Estimates, from a fitted model

ML-estimated Poisson's ratio σ
PrB1.761Si4.109, 0.25
Sr3Ni2B2N3, 0.29
TiTeSeSO10, 0.22
NbGe0.0696C0.8004, 0.23
LiTa12N4O, 0.29
Al0.8Co6.32Ta0.088W0.792, 0.29
Ti2ErN, 0.26
TaNb3Co2, 0.35
Dy3AsO6, 0.31
MoGa2, 0.27
W0.1Pd0.9Se2, 0.29
cubic Zr0.99Hf0.01N0.96 (Fm-3m), 0.25
AlRh8, 0.27
In6TeSe12, 0.26
Bi0.04Sb0.96, 0.26